Rough figures, taken from calculations and perturbed at random

Formula  Symmetry  System  Functional  Remark  Result
zinc-blende SiGe  F-43m  P at a site normally held by Si immediately neighbouring As substituting for Si, an ordered alloy  approximate HSE06  As_Si–P_Si(+1) can rearrange into a lower defect; As_Si–P_Si can rearrange into a lower defect  ε(+2/+1) − E_V 1.01 eV
silicon  -  nearest-neighbor pair of a C_i interstitial and substitutional Ge on the Si sublattice  approximate HSE06  -  ε(+1/0) above the valence band maximum 0.44 eV
wurtzite ZnO  -  nearest-neighbor pair of a Zn_i interstitial and an Ag_Zn substitution  approximate HSE06  -  binding energy of the complex formed via Ag_Zn(-1) + Zn_i(+2) → Ag_Zn–Zn_i(+1) 1.73 eV
monoclinic HfO2  P21/c  Ti on Hf's site next to Y on Hf's site  approximate HSE06  -  binding energy of the 0 complex -0.37 eV
wurtzite GaN  P63mc  Al on Ga's site next to Mn on Ga's site  approximate HSE06  -  binding energy of the +1 complex -0.06 eV
CaF2  Fm-3m  Na_Ca-H_i pair  approximate HSE06  -  reaction energy gain for Na_Ca(0) + H_i(+1) → Na_Ca–H_i(+1) 0.65 eV
cubic Y2O3  -  interstitial H next to interstitial O  approximate HSE06  -  ε(+1/-1) above the valence band maximum 1.64 eV
4H-SiC  -  P at a C site paired with an extra, interstitial F atom  approximate HSE06  P_C–F_i(+2) is lower with its parts further apart  charge-conserving binding energy for P_C(+1) + F_i(+1) → P_C–F_i(+2) -0.72 eV
cubic BN  -  Mg-on-B substitution in the first coordination shell of C substituting for B  approximate HSE06  -  ε(0/-2) above the valence band maximum 5.6 eV
cubic diamond (C)  -  Ge_C-C_i pair  approximate HSE06  -  transition level above valence band (0/-1) 2.82 eV